monoclinic TlLaS<sub>3</sub> (P2<sub>1</sub>/m); ML-r2SCAN+rVV10; vibrational Helmholtz free energy at 100 K 22.0 meV atom⁻¹
monoclinic Li<sub>2</sub>ScAlGe<sub>4</sub>N<sub>8</sub> (P2<sub>1</sub>/m); ML-DFT-r2SCAN; vibrational Helmholtz free energy at 100 K 82.2 meV atom⁻¹
P8H8Br2CoN4 (I4122); ML-r2SCAN+rVV10; vibrational Helmholtz free energy at 100 K 146.8 meV atom⁻¹
Na2Y6SiGeSe14 (P21/c); ML-DFT-r2SCAN; vibrational Helmholtz free energy at 100 K 22.4 meV atom⁻¹
SrCaMgO3 (Fdd2); ML-DFT-r2SCAN; vibrational Helmholtz free energy at 100 K 55.0 meV atom⁻¹
Mg3Ca3SnO8 (R-3m); ML-r2SCAN+U; vibrational Helmholtz free energy at 100 K 62.7 meV atom⁻¹
SrBiF5 (C2/c); ML-DFT-r2SCAN; vibrational Helmholtz free energy at 100 K 34.2 meV atom⁻¹
tetragonal MgBeO<sub>2</sub> (I-42d); ML-DFT-r2SCAN; vibrational Helmholtz free energy at 100 K 93.0 meV atom⁻¹